Crystal  Space group  Functional  Energy offset between the first and second valence bands [eV]
C5H11NO2Se  I-4  ML-r²SCAN+rVV10  0.035
CdBaGeSe4  Ama2  ML-r²SCAN+rVV10  0.005